Values estimated by a neural network for real and hypothetical materials (not simulated directly):

[ML-r2SCAN] AlLi2Ge [Amm2]: lowest plasma frequency = 3.35 eV